Estimates for ideal, clean interfaces

When Cmcm TaB(111) on R-3c Ti2O3(11-20) is calculated with surrogate r²SCAN+rVV10, the work of separation per unit area is 2.62 J/m². When the MoSi2-type TaNi₂(112)/tetragonal FeF₂(001) interface is calculated with surrogate r²SCAN+rVV10 (remark: this method failed a lab check: work of separation), the work of separation per unit area is 2.93 J/m².